| crystal | symmetry | method | bulk modulus [GPa] |
|---|---|---|---|
| InTiO₃ | P1̄, no. 2 | ML-r2SCAN+U | 148 |
| ordered Lu₂Te₁.₅S₁.₅ | P2₁/m, no. 11 | ML-r²SCAN | 48.0 |
| Ti₁₀N₁₃ | C2/m, no. 12 | ML-r²SCAN | 232 |
| Pt7InSc2 | I4/mmm | ML-r²SCAN | 196 |
| ZrAg₄H₂S | P4/nmm, no. 129 | ML-r²SCAN | 95 |
| ZrNb3V8B8N4 | Cmmm | ML-r²SCAN | 291 |
| TiPbO₄ | Cmmm, no. 65 | ML-r2SCAN+U | 188 |
| Li₂SiH₆ | Fm3̄m, no. 225 | ML-r²SCAN | 33.4 |